Machine-learning estimates, not calculations

ML-predicted r²SCAN+rVV10 run on Pm-3m AuZn(100) on Fm-3m HfN(100) finished: work of separation W_sep = 2.5 J/m2
ML-predicted r²SCAN+rVV10 run on RbTbSe2(10-14)/RbIO3(11-20) finished: work of separation W_sep = 0.5 J/m2
ML-predicted r²SCAN+rVV10 run on Hf5Si3(0001)/MgBe2N2(0001) (remark: this method failed a lab check: work of separation) finished: work of separation W_sep = 1.7 J/m2
ML-predicted r²SCAN+rVV10 run on Sr3SnO(100)/OsAl2(001) (remark: this method failed a lab check: work of separation) finished: work of separation W_sep = 1.7 J/m2
ML-predicted r²SCAN+rVV10 run on Cr2AlC(0001)/V3B2(110) finished: work of separation W_sep = 5.8 J/m2
ML-predicted r²SCAN+rVV10 run on AuSn(10-10)/Nb3B2(110) finished: work of separation W_sep = 3.1 J/m2
ML-predicted r²SCAN+rVV10 run on ZrAl3(001)/NiSi(111) finished: work of separation W_sep = 3.6 J/m2
ML-predicted r²SCAN+rVV10 run on P-6m2 MoP(10-10) on Fm-3m TaN(100) finished: work of separation W_sep = 3.7 J/m2
ML-predicted r²SCAN+rVV10 run on NdTe(100)/Cu2SnTe3(010) finished: work of separation W_sep = 0.8 J/m2
ML-predicted r²SCAN+rVV10 run on ScTe(10-10)/NbAu2(11-20) finished: work of separation W_sep = 1.4 J/m2
ML-predicted r²SCAN+rVV10 run on β-Co(100)/PtSi(100) finished: work of separation W_sep = 3.6 J/m2
ML-predicted r²SCAN+rVV10 run on CaF2(110)/TmNiSb(110) finished: work of separation W_sep = 0.9 J/m2
ML-predicted r²SCAN+rVV10 run on CuAu3(100)/ZrPtGe(100) finished: work of separation W_sep = 3.9 J/m2
ML-predicted r²SCAN+rVV10 run on Ni(111)/AgI(111)A (remark: this method failed a lab check: work of separation) finished: work of separation W_sep = 1.3 J/m2
ML-predicted r²SCAN+rVV10 run on ZrO2(001) (baddeleyite type) covered by Ce(001) (remark: this method failed a lab check: a work of adhesion's change between two substrates) finished: work of separation W_sep = 2.1 J/m2
ML-predicted r²SCAN+rVV10 run on PrPt2(100)/Cu3NbSe4(100) (remark: this method failed a lab check: work of separation) finished: work of separation W_sep = 1.8 J/m2
ML-predicted r²SCAN+rVV10 run on Im-3m Fe(110) on Fm-3m Xe(100) (remark: this method failed a lab check: work of separation) finished: work of separation W_sep = 0.3 J/m2
ML-predicted r²SCAN+rVV10 run on V3B4(001)/Ba2CaWO6(001) (remark: this method failed a lab check: work of separation) finished: work of separation W_sep = 3.9 J/m2
ML-predicted r²SCAN+rVV10 run on La2Si2O7(001)/CaGeN2(101) finished: work of separation W_sep = 2.1 J/m2
ML-predicted r²SCAN+rVV10 run on Cu6Sn5(001)/CuAu3(110) finished: work of separation W_sep = 2.4 J/m2
ML-predicted r²SCAN+rVV10 run on LuIr2(110)/CaTiO3(001) (remark: this method failed a lab check: work of separation) finished: work of separation W_sep = 2.4 J/m2
ML-predicted r²SCAN+rVV10 run on α-W(111)/Sn2S3(001) (remark: this method failed a lab check: work of separation) finished: work of separation W_sep = 2.9 J/m2
ML-predicted r²SCAN+rVV10 run on Fm-3m Ir(111) on Pbcn FeAl3Si2(110) finished: work of separation W_sep = 4.9 J/m2
ML-predicted r²SCAN+rVV10 run on ScPd3(110)/SmRh(110) finished: work of separation W_sep = 3.1 J/m2
ML-predicted r²SCAN+rVV10 run on Fm-3m Mg2Sn(111) on P63/mmc BaAgSb(0001) finished: work of separation W_sep = 0.9 J/m2
ML-predicted r²SCAN+rVV10 run on LiOH(001)/SrCO3(101) finished: work of separation W_sep = 0.4 J/m2
ML-predicted r²SCAN+rVV10 run on TmTl(111)/LaZn5(11-21) finished: work of separation W_sep = 2.1 J/m2
ML-predicted r²SCAN+rVV10 run on VP(10-10)/TiO(20-1) finished: work of separation W_sep = 2.2 J/m2
ML-predicted r²SCAN+rVV10 run on Co2Si-type Ni2Si(100) covered by Pt(001) (remark: this method has passed no lab check, and failed one on pairs that react) finished: work of separation W_sep = 4.1 J/m2
ML-predicted r²SCAN+rVV10 run on TiGa3(001)/BaCu2O2(001) (remark: this method failed a lab check: work of separation) finished: work of separation W_sep = 1.7 J/m2
ML-predicted r²SCAN+rVV10 run on NbSb2(20-1)/Y2C(0001) finished: work of separation W_sep = 2.6 J/m2
ML-predicted r²SCAN+rVV10 run on Fm-3m Cu(111) on P-3m1 SrMg2As2(10-11) (remark: this method failed a lab check: work of separation) finished: work of separation W_sep = 1.2 J/m2